Estimated by a model fitted to DFT

* Cmcm Nb2B3(010) on P63/mmc Co(10-10): ML-r²SCAN+rVV10 work of separation 4.3 J/m²
* orthorhombic scandium digermanide (021) deposited on full-Heusler Co2FeAl(110): ML-r²SCAN+rVV10 work of separation 3 J/m²